# Values estimated by a neural network

ML-r2SCAN run on La2Pa(PO4)2 in P-3 finished: electron effective mass = 9.5 electron masses
ML-r2SCAN run on mercury indium sulfide in I-4 (remark: without LO-TO splitting) finished: highest zone-center phonon = 323 cm⁻¹